C₇Fe₇₅Sb₅Si₁₃ glass was studied in ML-DFT (r2SCAN) (remark: a learned potential made the glass; the modulus is about 15% above a fully relaxed glass's), where its modulus of elasticity equals 142 GPa.
Within ML-DFT (r2SCAN), Y/Mg site exchange in monoclinic La₂Y₂Mg in #12 (charge: 0) is found to have a ΔE for site exchange of a nearby atom pair of 0.4 eV.
the (110) cubic Cu₃Ga surface in #225 was studied in ML-DFT (r2SCAN), where its specific surface energy equals 1.3 J/m2.
Within ML-DFT (r2SCAN), the (20-1) monoclinic CuCa₅O₆ surface in #8 is found to have an E_vac − E_VBM of 3.7 eV.
amorphous Sb41Sr33Al26 oxide was studied in an ML model of a learned potential, where its mass per unit volume equals 4.2 g/cc.
orthorhombic ZrGaGe in #63 was studied in ML-DFT (r2SCAN), where its resistivity ρ at 300 K equals 20 μΩ-cm.
cubic Rb₃NbTeS₃ in #216 was studied in ML-r²SCAN+rVV10, where its r2SCAN-BTE orientationally averaged lattice thermal conductivity at 300 K in the isotopically pure limit equals 0.4 W/(m K).
Within ML-DFT (r2SCAN), tetragonal Pt₉AgIn₂ in #123 is found to have a bulk modulus B of 220 GPa.